Zr7NbV4Sn12 [R-3m] | ML-DFT (r2SCAN) | energy of formation: -0.38 eV/atom
Be9 Bi10 P20 Zn6 [Fmmm] | ML-r²SCAN+rVV10 | energy of formation: -0.17 eV/atom
Ru6 Si5 Y1 [Immm] | ML-DFT (r2SCAN) | energy of formation: -0.73 eV/atom
Br4 Cl3 In3 Rb3 [Pm] | ML-r²SCAN+rVV10 | energy of formation: -1.48 eV/atom
Sr3Nb4O12F2 [C2/c] | ML-DFT (r2SCAN) | energy of formation: -3.28 eV/atom
V4Rh3Pt [Cmc21] | ML-DFT (r2SCAN) | energy of formation: -0.46 eV/atom
Au1 Ir1 Sc3 Sn1 [P-4m2] | ML-DFT (PBEsol) | energy of formation: -0.78 eV/atom
K2Cu2HfTe4 [C222] | ML-DFT (r2SCAN) | energy of formation: -0.86 eV/atom
Al5 Cr2 Pt24 Ti7 [C2/m] | ML-r²SCAN+rVV10 | energy of formation: -0.92 eV/atom
Co1 Mg1 Pd1 Ru1 [I-4m2] | ML-DFT (r2SCAN) | energy of formation: -0.04 eV/atom
O6 Ru1 Ti2 [C2/c] | ML-DFT (r2SCAN) | energy of formation: -2.53 eV/atom
Cl1 Eu1 O3 Ti1 [C2/m] | ML-r²SCANh | energy of formation: -3.19 eV/atom
Ba1 Li1 S3 Sc1 [Cmcm] | ML-DFT (r2SCAN) | energy of formation: -2.15 eV/atom
Cs2 Li1 S4 V1 [Fddd] | ML-r²SCAN+rVV10 | energy of formation: -1.42 eV/atom
Zn5ScN4 [Pnnm] | ML-DFT (r2SCAN) | energy of formation: -0.39 eV/atom
Cs3 Ga3 Li4 Na2 O9 [Cmme] | ML-r²SCANh | energy of formation: -1.94 eV/atom